README: all listed values are machine-learned estimates of what the stated method would give and should not be cited as calculations or measurements. Some random noise has been added.

For reference, the surrogate r2SCAN bulk-to-interface segregation energy for one vanadium atom in an interstitial position at the SiGe(001) face beneath a layer of ZrMo2 (relaxed from COD 1522745) (remark: an idealized interface) is -2.5 eV.
Applied to substitutional Sn at an interface site in the Mo3Si/Ge(001) stack (remark: an idealized interface), surrogate r2SCAN gives the segregation energy (energy change on moving the dopant from inside the semiconductor to its most stable interface site) as -0.4 eV.
In the surrogate r2SCAN description of a substitutional As atom where Ta5Si3 meets Ge(001) (remark: an idealized interface), the energy of segregation (dopant at the optimal interface site minus dopant in the semiconductor) is -1.8 eV.
Surrogate r2SCAN predicts the interfacial segregation energy (energy at the preferred interface site, taking the semiconductor interior as zero) for one Mg atom in place of a host Ge atom at the interface of Ge(001) with an overlayer of Ag (fcc) (remark: an idealized interface) to be -1.78 eV.
Question: For Mo at an interstitial site at the interface that Si(110) forms with Ca (remark: an idealized interface), what is the interfacial dopant segregation energy in surrogate r2SCAN? Answer: -2.23 eV.
Q: What is the surrogate r2SCAN segregation energy (dopant energy at the best interface site minus that inside the semiconductor) for the amorphous Y0.8Sr0.2O1.4/Si(001) interface with Ge occupying one Si site (remark: an idealized interface; a learned potential made the glass)? A: 0.20 eV.
Based on surrogate r2SCAN, the segregation energy (dopant energy at the best interface site minus that inside the semiconductor) for Sn occupying one Ge site located at the Ge(111)/Ir2Si boundary (remark: an idealized interface) is estimated at -0.4 eV.
Entry for Mn at an interstitial site at the PdGe/Si(111) interface (remark: an idealized interface): surrogate r2SCAN interface segregation energy (lowest-energy interface site minus semiconductor bulk site) = -1.80 eV.
With exchange and correlation described by surrogate r2SCAN, the solute segregation energy (energy with the dopant at its preferred interface site less that with it in the semiconductor) for an extra Sc atom between lattice sites where HfOs meets Si(110) (remark: an idealized interface) is -1.9 eV.
Entry for Ti at an interstitial site at the LaSn3 (relaxed from COD 5910073)/Si(001) interface (remark: an idealized interface): surrogate r2SCAN best-site segregation energy (interface minus semiconductor interior) = -1.9 eV.
Based on surrogate r2SCAN, the dopant segregation energy (best interface site relative to the semiconductor interior, negative if the interface is preferred) for the In_Si substitutional defect at the Si(001) face beneath a layer of amorphous Y0.6B0.4O1.5 (remark: an idealized interface; a learned potential made the glass) is estimated at -0.21 eV.
The predicted energy of segregation (dopant at the optimal interface site minus dopant in the semiconductor) for one B atom in an interstitial position at the interface of Ge(001) with an overlayer of NiGe (MnP type) (remark: an idealized interface), using surrogate r2SCAN, is -2.0 eV.
With exchange and correlation described by surrogate r2SCAN, the interfacial dopant segregation energy for Ni2B on Si(001) with the Sb_Si substitutional defect at the interface (remark: an idealized interface) is -0.7 eV.
Q: What is the surrogate r2SCAN best-site segregation energy (interface minus semiconductor interior) for an interface between amorphous Ta0.6Si0.4O2.3 and Si(001) containing the As_Si substitutional defect (remark: an idealized interface; a learned potential made the glass)? A: about -0.6 eV.
Surrogate r2SCAN segregation energy (final minus initial energy as the dopant leaves the semiconductor interior for the best interface site) for a substitutional C atom at the plane of contact between Hf2Cu (relaxed from COD 1524980) and Si(001) (remark: an idealized interface): -0.59 eV.
